Surrogate-model predictions

When carbon substituting for gallium next to an extra, interstitial manganese atom in zinc-blende GaP in F-43m is calculated with ML-estimated HSE06 (remark: shallow levels aren't counted), the transition level above valence band (0/-1) is 1.92 eV.

We ran ML-estimated HSE06 on the C_O-O_i pair in bixbyite In2O3 (remark: shallow levels aren't counted) and found that its transition level above valence band (+4/+2) is 1.83 eV.

We ran ML-estimated HSE06 on Ga on the B sublattice directly beside the V_B defect in hexagonal BN and found that its binding energy of the 0 complex is 2.2 eV.

When interstitial H next to interstitial Mn in germanium is calculated with ML-estimated HSE06, the binding energy (positive if they attract) (between neutral defects) is 1.99 eV.

When a complex of an Al atom occupying a Hf site and a Cr_i interstitial in monoclinic HfO2 is calculated with ML-estimated HSE06, the pair binding energy for a Fermi level at the conduction band's bottom is 0.14 eV.

We ran ML-HSE06 on Mo on Ga's site next to Sn on Ga's site in zinc-blende GaAs (remark: shallow levels aren't counted) and found that its +1/0 level, VBM-referenced is 0.91 eV.

We ran estimated HSE06 on F at a site normally held by O with substitutional Ba on the Zr site as its nearest neighbour in monoclinic ZrO2 and found that its pair binding energy at total charge -1 is 0.9 eV.

We ran ML-HSE06 on Ca on La's site next to interstitial N in rhombohedral LaAlO3 and found that its binding energy of the complex formed via Ca_La(-1) + N_i(+2) → Ca_La–N_i(+1) is 0.92 eV.

When Si on the Hf sublattice as a nearest neighbour of Ga substituting for Zr in Hf0.5Zr0.5O2 in hafnia's polar orthorhombic form, with Hf and Zr in alternate (001) planes is calculated with ML-estimated HSE06 (remark: shallow levels aren't counted), the ε(-1/-3) above the valence band maximum is 5.14 eV.

We ran ML-predicted HSE06 on a complex of As substituting for Ca and a Co interstitial in cubic CaF2 (remark: shallow levels aren't counted) and found that its energy of the -1/-2 transition above the valence band top is 7.47 eV.

When W substituting for Si and one Pt atom in place of a host Si atom on neighbouring sites in silicon is calculated with ML-estimated HSE06, the binding energy at E_F = the valence band's top is 0.46 eV.

When substitutional Ti on the Al sublattice next to W in place of one Al atom in α-Al2O3 in R-3c is calculated with estimated HSE06 (remark: shallow levels aren't counted), the E_C − ε(+3/+2) is 5.25 eV.

We ran ML-predicted HSE06 on I at a S site beside Ca in place of one Zn atom in zinc-blende ZnS (remark: shallow levels aren't counted) and found that its +1/-1 charge-state transition energy above the VBM is 3.19 eV.

When the interstitial Zn atom [0] in GaN (wurtzite) is calculated with estimated HSE06, the migration barrier is 0.75 eV.

When interstitially diffusing Br with charge -1 in BeO (wurtzite) is calculated with estimated r2SCAN, the migration barrier is 1.9 eV.

We ran surrogate r2SCAN on substitutional Be on the Ge sublattice diffusing with a Ge vacancy [-6] in GeO2 (rutile) and found that its energy barrier for diffusion (excluding formation) is 2.2 eV.

We ran surrogate HSE06 on N substituting for Si paired with substitutional Br on the Si site at nearest-neighbour distance in 4H-SiC in P63mc (remark: shallow levels aren't counted) and found that its ε(+1/0) above the valence band maximum is 1.9 eV.

We ran ML-estimated HSE06 on the Ge_Sn-Ge_Sn complex in cassiterite (SnO2) (remark: shallow levels aren't counted) and found that its (+1/0) level measured from the valence band maximum is 0.52 eV.

We ran surrogate HSE06 on the Be_i defect paired with C occupying one O site at nearest-neighbour distance in wurtzite ZnO and found that its binding energy associated with C_O(0) + Be_i(+2) → C_O–Be_i(+2) is 0.42 eV.

We ran estimated r2SCAN on Co_i^+2 in garnet Y3Al5O12 and found that its activation energy for migration is 0.73 eV.

We ran ML-predicted HSE06 on interstitial Au diffusion in LiTaO3 in R3c (rhombohedral, charge -1) and found that its migration barrier is 1.07 eV.

We ran ML-predicted HSE06 on F on O's site next to Mn on Y's site in cubic Y2O3 in Ia-3 (remark: shallow levels aren't counted) and found that its ε(+2/+1) above the valence band maximum is 1.4 eV.

We ran ML-estimated HSE06 on Mg occupying one Mo site and the Re-on-Mo substitution side by side in molybdenite (MoS2) in P63/mmc and found that its binding energy for Mg_Mo(-2) + Re_Mo(0) → Mg_Mo–Re_Mo(-2) is 1.09 eV.

When B_int in charge state +3 in β-Si3N4 is calculated with ML-predicted r2SCAN, the migration energy is 0.74 eV.